{"formula": "WSe2 monolayer/WSi2(110)", "xc": "ML-r²SCAN+rVV10 with HSE06 band edges", "remark": "this method failed a lab check", "n-SBH [eV]": 0.63}
{"formula": "P63/mmc Ti(0001)/Pbam Ca2SnO4(010)", "xc": "ML-r²SCAN+rVV10", "remark": "this method failed a lab check", "ideal work of separation (W_sep) [J m⁻²]": 4.77}